compound & symmetry & case & method & remark & result \\
\hline
TiInSb3Pb3O12 & R-3c & O–Ti antisite pair, charge: 0 & ML-r²SCAN & - & energy cost of swapping two nearby atoms 8.03 eV \\
intermetallic HfTiFe & P-4m2 & - & ML-r²SCAN & - & plasma energy 3.33 eV \\
Ga4Bi3As (gallium bismuth arsenide) & I-42m & (102) face & an ML model of the study of adsorption in HSE06+D4 (starting from r2SCAN's structures) & - & adsorption energy E_ads of CO calculated using HSE06 with the D4 dispersion correction -0.38 eV \\
ScFe deposited on ZrO2, with 2 O/nm² at the interface & - & - & ML-r²SCAN & a learned potential made the glass & unrelaxed W_sep 4.20 J m⁻² \\
Hf9Mg2Ni4As12 & P2/m & - & ML-r²SCAN & - & plasma energy 2.49 eV \\
YLiTeS & P2_1 & at 300 K & ML-r²SCAN & - & monoisotopic lattice thermal conductivity 2.93 W/(m·K) \\
Y2SiZn3Pt4 & P-4m2 & - & ML-r²SCAN & - & bulk modulus 140 GPa \\
amorphous Ta20P6.1Ge2.9O71 & - & - & ML-r2SCAN with HSE06's shift & a learned potential made the glass; this method failed a lab check & estimated optical gap E_opt from Tauc extrapolation 4.79 eV \\